Estimates for ideal, clean interfaces

| crystal | functional | remark | result |
|---|---|---|---|
| RuIn3 (101) on bismuth indate (010) | estimated r²SCAN+rVV10 | - | work of separation (WoS) 1.1 J/m2 |
| ErMg (110) on Hf3Si2 (100) | estimated r²SCAN+rVV10 | - | work of separation (WoS) 2.8 J/m2 |
| copper dialuminide (101) on gold (111) | estimated r²SCAN+rVV10 | - | work of separation (WoS) 2.6 J/m2 |
| dicobalt boride (101) on indium (101) | estimated r²SCAN+rVV10 | - | work of separation (WoS) 2.5 J/m2 |
| Ccce AuSn4(001) on I4/mcm Ta2Ni(110) | estimated r²SCAN+rVV10 | - | work of separation (WoS) 3.3 J/m2 |
| TaIr3 (100) on Ta2GaC (0001) | estimated r²SCAN+rVV10 | - | work of separation (WoS) 6.8 J/m2 |
| Hf3Si2 (110) on magnesium bromide (0001) | estimated r²SCAN+rVV10 | this method failed a lab check: work of separation | work of separation (WoS) 0.5 J/m2 |
| Cr3C (001) on barium orthostannate (001) | estimated r²SCAN+rVV10 | this method failed a lab check: work of separation | work of separation (WoS) 1.6 J/m2 |
| P213 CoSi(100) on Pnma NiSi(001) | estimated r²SCAN+rVV10 | - | work of separation (WoS) 3.1 J/m2 |
| silver (111) on LaCuO2 (01-12) | estimated r²SCAN+rVV10 | this method failed a lab check: work of separation | work of separation (WoS) 0.9 J/m2 |
| beryllium sulfide (100) on lead selenide (100) | estimated r²SCAN+rVV10 | - | work of separation (WoS) 0.6 J/m2 |
| I4/mcm Ta2B(001) on Fm-3m Co(100) | estimated r²SCAN+rVV10 | - | work of separation (WoS) 6.1 J/m2 |
| molybdenum (110)/molybdenum mononitride (0001) (δ-MoN structure) | estimated r²SCAN+rVV10 | this method has passed no lab check, and failed one on pairs that react | interfacial cleavage energy 4.9 J/m2 |
| P6/mmm SrPd5(10-10) on I41/a SrMoO4(001) | estimated r²SCAN+rVV10 | this method failed a lab check: work of separation | work of separation (WoS) 0.9 J/m2 |
| Im-3m Ta(100) on R-3m BaGeF6(01-12) | estimated r²SCAN+rVV10 | this method failed a lab check: work of separation | work of separation (WoS) 1.3 J/m2 |
| potassium fluoride (100) on tantalum(V) nitride (110) | estimated r²SCAN+rVV10 | - | work of separation (WoS) 0.6 J/m2 |
| Pm-3m CuAu3(100) on Pm-3m BaMoO3(111) | estimated r²SCAN+rVV10 | - | work of separation (WoS) 2.7 J/m2 |
| palladium monotelluride (10-10) on indium arsenide (100) | estimated r²SCAN+rVV10 | this method failed a lab check: work of separation | work of separation (WoS) 0.7 J/m2 |
| HoTl (110) on zirconium dodecaboride (110) | estimated r²SCAN+rVV10 | - | work of separation (WoS) 3.2 J/m2 |
| magnesium antimonate (100) on cubic gallium nitride (110) | estimated r²SCAN+rVV10 | - | work of separation (WoS) 3.6 J/m2 |
| P4/mbm Ta3B2(100) on Pm-3m YPd3(110) | estimated r²SCAN+rVV10 | - | work of separation (WoS) 3.9 J/m2 |
| Pnma PdSi(011) on Pnma SrZnO2(001) | estimated r²SCAN+rVV10 | this method failed a lab check: work of separation | work of separation (WoS) 1.8 J/m2 |
| PdCoO2 (0001) on MgPd (111) | estimated r²SCAN+rVV10 | - | work of separation (WoS) 3.7 J/m2 |
| zirconium monosulfide (001) on gallium(II) sulfide (0001) | estimated r²SCAN+rVV10 | this method failed a lab check: work of separation | work of separation (WoS) 0.4 J/m2 |
| gallium phosphate (0001) on zirconium disulfide (0001) | estimated r²SCAN+rVV10 | - | work of separation (WoS) 0.1 J/m2 |
| trimolybdenum silicide (110) on potassium magnesium hydride (110) | estimated r²SCAN+rVV10 | this method failed a lab check: work of separation | work of separation (WoS) 1.8 J/m2 |
| LaAsTe (001) on strontium hafnate (010) | estimated r²SCAN+rVV10 | - | work of separation (WoS) 1.4 J/m2 |
| osmium (0001)/hafnium germanate (112) (scheelite structure) | estimated r²SCAN+rVV10 | this method failed a lab check: a work of adhesion's change between two substrates | interfacial cleavage energy 2 J/m2 |
| ZrIr3 (100) on aluminum carbide (0001) | estimated r²SCAN+rVV10 | this method failed a lab check: work of separation | work of separation (WoS) 3.2 J/m2 |
| P42/mnm MgF2(110) on F-43m YPtSb(110) | estimated r²SCAN+rVV10 | - | work of separation (WoS) 1.1 J/m2 |
| silver (111) on ruthenium diarsenide (010) | estimated r²SCAN+rVV10 | this method failed a lab check: work of separation | work of separation (WoS) 1.6 J/m2 |
| Be(0001) on Al-ended LiAlO2(101) (γ-LiAlO2 structure) | estimated r²SCAN+rVV10 | this method failed a lab check: a work of adhesion's change between two substrates | interfacial cleavage energy 1.1 J/m2 |